# Learned estimates of DFT results

ML-r2SCAN+U gives Ca14GaVO16 in P4/mmm an electron effective mass of 0.67 mₑ.